{"formula": "(0001) Ni2Po3Pd2S3 surface", "sg": "R-3m, no. 166", "xc": "ML-r²SCAN", "E_ads of OH (r2SCAN) [eV]": 0.81}
{"formula": "CrScSr3O6", "sg": "C2/m, no. 12", "xc": "ML-r²SCAN", "clamped-ion dielectric permittivity ε(∞)": 4.10}
{"formula": "Cs2HgPo", "sg": "Fm-3m", "xc": "ML-r2SCAN+rVV10", "valence-band hole effective mass [mₑ]": 1.09}
{"formula": "Li4H16C12Br7Cl21O4", "sg": "P-1, no. 2", "xc": "ML-r2SCAN+rVV10", "conduction-band effective mass [mₑ]": 7.5}
{"formula": "Sb2OS2", "sg": "P-1", "case": "Hf on Sb's site", "xc": "ML-r2SCAN+rVV10 with HSE06 band edges", "remark": "further charges may be stable", "(-1/0) thermodynamic transition level above the valence band edge [eV]": 1.83}
{"formula": "InTiHfN", "sg": "P-3m1, no. 164", "xc": "ML-r²SCAN", "modulus of rigidity (G) [GPa]": 99}
{"formula": "(0 0 1) Zn9AgIr2 surface", "sg": "P4/mmm, no. 123", "xc": "an ML model of the study of adsorption in HSE06+D4 (starting from r2SCAN's structures)", "H2O adsorption energy (HSE06+D4) [eV]": -0.47}
{"formula": "amorphous Zn0.7Zr0.2La0.1O0.76N0.33", "xc": "ML-r2SCAN+rVV10", "remark": "a learned potential made the glass", "gravimetric density [g/cm³]": 5.65}
{"formula": "1L MoSSe (Se side down)/graphite", "xc": "ML-r2SCAN+rVV10 with HSE06 band edges", "remark": "this method failed a lab check", "n-type Schottky barrier [eV]": 0.88}
{"formula": "monolayer HfSe2 on 1T-TaS2", "xc": "ML-r2SCAN+rVV10 with HSE06 band edges", "remark": "this method failed a lab check", "n-type Schottky barrier [eV]": 0.46}
{"formula": "amorphous Ag33Te67", "xc": "ML-r2SCAN+rVV10", "remark": "a learned potential made the glass", "gravimetric density [g/cm³]": 7.00}
{"formula": "amorphous TiO2-doped WO3 (19 mol% TiO2)", "xc": "ML-r²SCAN", "remark": "a learned potential made the glass", "static dielectric constant": 13.1}